Machine-learning estimates, not calculations

Task: estimate the estimated HSE06 result for Mo on Al's site next to Y on Al's site in sapphire (Al2O3).
Answer: binding energy in the neutral charge state 0.19 eV

Task: estimate the estimated HSE06 result for a vanadium interstitial defect complexed with a hydrogen interstitial defect in 4H-SiC.
Answer: complex binding energy ((H_i–vanadium_i)^{0} from H_i^{-1} + vanadium_i^{+1}, energy cost of separating the pair) 1.69 eV

Q: What does surrogate HSE06 give for an empty O lattice site adjacent to Se occupying one O site in polar orthorhombic HfO2?
A: The complex binding energy for total charge 0 is 0.6 eV.

Task: estimate the estimated HSE06 result for the first-neighbour pair formed by an extra Fe atom between lattice sites and Nb at a site normally held by Ti in rutile TiO2.
Answer: energy gain upon Nb_Ti(0) + Fe_i(0) → Nb_Ti–Fe_i(0) 0.11 eV